Estimates, from a fitted model

Columns: ML-estimated formation enthalpy per atom [eV atom⁻¹]; ML-estimated characteristic Debye temperature [K]; ML-estimated volume per atom [Å³]
RhBr3 (space group C2/m, monoclinic): -0.59 161 25.6
AuBr2: -0.17 108 29.2
FeBrO: -1.25 234 18.41
Ca3ZnCrPd: -0.31 238 25.4
RbAu2Br3Cl4: -0.67 111 29.9
La6Ta2Ge3O20: -3.23 407 13.81
MnRh3 (space group P6_3/mmc, hexagonal): -0.20 429 13.71
K2C2S4: -0.58 202 24.0
Na3FeCl6: -1.70 236 23.6
Sm6Ta2WO17: -3.48 403 13.24
Y4Ga23Pt6: -0.62 286 17.72
SnCrO (space group P4/nmm, tetragonal): -1.16 314 15.53
Al4TlCdPF12: -3.21 347 14.05
CuAgSnS3: -0.36 228 21.8
DySBr: -2.29 188 28.7
Zn2H2Se2O9: -1.18 343 11.91